These calculated values have been blurred a little, so none is exact

With approximate HSE06, we obtain for Ca on the Hf site paired with a F atom at an interstitial site in monoclinic HfO2 (space group P21/c) (remark: Ca_Hf–F_i(-1) can rearrange into a lower defect; the host may rearrange around Ca_Hf–F_i(-1); Ca_Hf–F_i can rearrange into a lower defect; the host may rearrange around Ca_Hf(0); F_i(+1) can rearrange into a lower defect; F_i can rearrange into a lower defect) a binding energy (positive if they attract) (Fermi level at the host's own trapped hole's level) of 0.32 eV.
With approximate HSE06, we obtain for a B atom occupying a Ga site paired with Cd at a Ga site in wurtzite GaN (space group P63mc) a binding energy when E_F lies at the valence band's top of 0.38 eV.
Calculations on Ar on interstitial sites in charge state 0 in Hf0.5Zr0.5O2 in hafnia's polar orthorhombic form, with Hf and Zr in alternate (001) planes with approximate r2SCAN (remark: r2SCAN's barrier changed by -0.35 eV from the smaller supercell to the larger, so it may not be converged in the cell's size) yield a migration barrier (along [0 0 1]) of 1.78 eV.
Calculations on the Hf-on-Al substitution as a nearest neighbour of Be occupying one Al site in wurtzite AlN with approximate HSE06 yield a transition level above valence band (+1/0) of 0.01 eV.
With approximate HSE06, we obtain for interstitial F in α-quartz SiO2 (remark: F_i can rearrange into a lower defect) a E(0/-1) − E_VBM of 1.93 eV.
Calculations on the N vacancy beside Hf in place of one Si atom in beta-Si3N4 with approximate HSE06 yield a thermodynamic -1/-2 level above the valence band of 4.73 eV.
With approximate HSE06, we obtain for the nearest-neighbour configuration of substitutional Ga on the Si site and O on the C sublattice in 4H-SiC a 0/-1 level, VBM-referenced of 2.7 eV.
With approximate HSE06, we obtain for a nearest-neighbor pair of a Cu atom at an interstitial site and Ca on the Al site in α-Al2O3 (space group R-3c) a binding energy (attraction positive) for Ca_Al(0) + Cu_i(+2) → Ca_Al–Cu_i(+2) of 1.2 eV.
Calculations on Be on Ga's site next to N on O's site in β-Ga2O3 with approximate HSE06 (remark: Be_Ga–N_O(+6) has rearranged away from the named sites; the host may rearrange around Be_Ga–N_O(+6); Be_Ga–N_O(+6) may not be converged) yield an energy released by the reaction Be_Ga(+1) + N_O(+4) + h⁺ → Be_Ga–N_O(+6) of 2.55 eV.
Calculations on Al on Zr's site next to interstitial H in monoclinic ZrO2 with approximate HSE06 (remark: the host may rearrange around Al_Zr–H_i(+2)) yield a location of ε(+2/+1) above the valence band edge of 0.33 eV.